Surrogate-model predictions

At the ML-estimated HSE06 level, a complex of a C_Hf substitution and Nb in place of one Hf atom in monoclinic HfO2 shows a binding energy (positive if they attract) (Fermi level at mid-gap) of 0.59 eV.